Output of a DFT surrogate for possibly hypothetical materials (not calculations)

We ran ML-r2SCAN with HSE06's shift on amorphous boron zinc aluminum oxynitride (B$_{0.59}$Zn$_{0.36}$Al$_{0.05}$O$_{1.027}$N$_{0.196}$) (remark: a learned potential made the glass; this method failed a lab check) and found that its estimated Tauc gap is 4.62 eV.
We ran ML-r2SCAN with HSE06's shift on amorphous Ge23In25S34Te18 (remark: a learned potential made the glass; this method failed a lab check) and found that its estimated Tauc gap is 0.69 eV.
We ran ML-r2SCAN with HSE06's shift on amorphous Si$_{0.79}$Ti$_{0.09}$B$_{0.07}$Al$_{0.05}$O$_x$ (remark: a learned potential made the glass; this method failed a lab check) and found that its estimated Tauc gap is 4.97 eV.
We ran ML-r2SCAN with HSE06's shift on amorphous Te$_{0.4}$As$_{0.3}$Sb$_{0.19}$S$_{0.11}$ (remark: a learned potential made the glass; this method failed a lab check) and found that its estimated Tauc gap is 0.76 eV.